Calculated results with some random noise added

Al2O3 in R-3c, Cl_O bound to a nearest-neighbour O vacancy [+1], corundum by approximate r2SCAN (remark: At the highest saddle the closed shell isn't the lowest electronic state) → migration barrier (within the (0 0 1) plane) 5.33 eV
wurtzite GaN in P63mc, Mn_Ga-Sc_Ga pair by approximate HSE06 → binding energy of the pair in charge state +2 -0.42 eV
SiGe, ordered as zinc blende (the real alloy is random), first-neighbour pair formed by the Ge monovacancy and B substituting for Ge by approximate HSE06 (remark: B_Ge–v_Ge(-2) can rearrange into a lower defect; B_Ge–v_Ge(-3) can rearrange into a lower defect; at or just beyond a band edge in HSE06) → ε(-2/-3) above the valence band maximum 0.94 eV
diamond, phosphorus replacing a carbon atom next to substitutional phosphorus on the carbon sublattice by approximate HSE06 (remark: P_C–P_C(-1) has rearranged away from the named sites; the host may rearrange around P_C–P_C(-1); P_C–P_C(-2) has rearranged away from the named sites; the host may rearrange around P_C–P_C(-2)) → -1/-2 thermodynamic level (from VBM) 4.47 eV
rock-salt MgO, nearest-neighbor pair of a hydrogen atom at an interstitial site and the magnesium vacancy by approximate HSE06 → binding energy associated with v_Mg(0) + H_i(+1) → v_Mg–H_i(+1) 2.1 eV
rhombohedral LaAlO3 in R-3c, single La vacancy with the Mg-on-Al substitution as its nearest neighbour by approximate HSE06 → reaction energy gain for Mg_Al(-1) + v_La(-2) → Mg_Al–v_La(-3) -0.11 eV
monoclinic HfO2 in P21/c, Sr on Hf's site by approximate HSE06 (remark: the host may rearrange around Sr_Hf(+2); the host may rearrange around Sr_Hf(+1)) → ε(+2/+1) referenced to the valence band edge 0.18 eV
zinc-blende GaAs, substitutional Si on the As site as a nearest neighbour of the B_Ga substitutional defect by approximate HSE06 (remark: B_Ga–Si_As(-1) can rearrange into a lower defect) → binding energy of the neutral pair 0.19 eV
β-Si3N4, Al_Si-C_N complex by approximate HSE06 → energy of the 0/-1 transition above the valence band top 2.32 eV
4H-SiC in P63mc, single O atom replacing C with the O_C substitutional defect as its nearest neighbour by approximate HSE06 → binding energy (positive if they attract) (O_C(0) + O_C(0) + e⁻ → O_C–O_C(-1)) 1.72 eV
tetragonal rutile SnO2, Ca on Sn's site by approximate HSE06 (remark: the host may rearrange around Ca_Sn(+2)) → ε(+2/+1) above the valence band maximum 0.01 eV
α-quartz SiO2, one C atom in place of a host Si atom adjacent to a vacancy on the Si sublattice by approximate HSE06 (remark: C_Si–v_Si(0) may not be converged; C_Si–v_Si can rearrange into a lower defect) → neutral binding energy 0.77 eV